These calculated values have been blurred a little, so none is exact

{"formula": "wurtzite aluminum nitride", "sg": "P6₃mc", "case": "(Ca_Al–Ge_Al) defect complex", "xc": "approximate HSE06", "transition level ε(−2/0) measured from the VBM [eV]": 5}
{"formula": "InGaZnO4", "sg": "P2/m", "case": "Li on Zn's site next to a vacancy of Ga, an ordered alloy", "xc": "approximate HSE06", "remark": "Li_Zn–v_Ga(-3) can rearrange into a lower defect; Li_Zn–v_Ga(-4) can rearrange into a lower defect; Li_Zn–v_Ga(-4) may not be converged; Li_Zn–v_Ga can rearrange into a lower defect", "transition level ε(−4/−3) measured from the VBM [eV]": 2.52}
{"formula": "wurtzite zinc oxide", "sg": "P6₃mc", "case": "(V_O–V_Zn) defect complex", "xc": "approximate HSE06", "remark": "at or just beyond a band edge in HSE06", "transition level ε(−2/0) measured from the VBM [eV]": 2.7}
{"formula": "α-quartz SiO2", "sg": "P3221", "case": "Sn on Si's site next to a vacancy of Si", "xc": "approximate HSE06", "remark": "Sn_Si–v_Si(-1) can rearrange into a lower defect; Sn_Si–v_Si(-2) can rearrange into a lower defect; Sn_Si–v_Si(-2) may not be converged; Sn_Si–v_Si can rearrange into a lower defect", "transition level ε(−2/−1) measured from the VBM [eV]": 4.76}